Formula, Symmetry, Method, Remark, top zone-centre optical mode [cm-1]
monoclinic ordered In0.4Al0.6P, "C2, monoclinic", ML-r²SCANh, without LO-TO splitting, 438